ML-r2SCAN predicts that AlCo7O12 (space group #15) has a mean linear thermal expansion at 300 K of 5.3 ppm/K. ML-r2SCAN gives Mn at infinite dilution in iron (Fe) (space group #213) a heat of solution from its element of 0.23 eV.